Machine-learning estimates, not calculations

## Hf(0001) on BaF2(111) (fluorite structure)
ML-estimated r2SCAN+rVV10 results
remark: this method failed a lab check: a work of adhesion's change between two substrates
work of separation: 0.84 J/m²

## cubic MgCu2(110)/cubic Co2FeAl(110)
ML-estimated r2SCAN+rVV10 results
work of separation: 3.18 J/m²

## P63/mmc Ru(10-10) on Cmmm CdUO4(010)
ML-estimated r2SCAN+rVV10 results
remark: this method failed a lab check: work of separation
work of separation: 1.65 J/m²

## P6/mmm TiB2(0001) on R3m InSe(0001)
ML-estimated r2SCAN+rVV10 results
remark: this method failed a lab check: work of separation
work of separation: 2.44 J/m²